Estimates, from a fitted model

# ML-estimated Poisson's ratio; ML-estimated shear modulus [GPa]; ML-estimated linear thermal expansion coefficient [ppm/°C]; ML-estimated thermal conductivity k [W/(m K)]; ML-estimated melting temperature T_m [kelvin]
PCa3 | 0.27 15 22 16.6 1300
GdCo3.7Ni1.3 | 0.31 59 11 18.6 1500
TiC0.987B0.02 | 0.18 190 8 43.7 3300
Ge2S | 0.23 23 17 4.50 860
Lu0.9Fe6Sn5.52Bi0.48 | 0.26 58 14 6.9 1300
Zr3Si0.55Ge0.45C2 | 0.21 120 8 22.0 2700
YFeNi | 0.33 39 13 10.2 1300
SrHo2NbGa5O14 | 0.31 62 8 1.76 1800
F2 | 0.27 3.5 44 2.33 78
AgSScTe | 0.33 23 13 0.96 1300
VMoTa | 0.37 68 6.7 47.7 2400
Cs7ScGeSe7 | 0.30 7.4 27 0.411 1000
AlCo6SiC4 | 0.30 100 10 8.1 1600
CaH4WO6 | 0.31 21 16 1.68 830
CeZrBe5 | 0.21 65 10 19.4 1700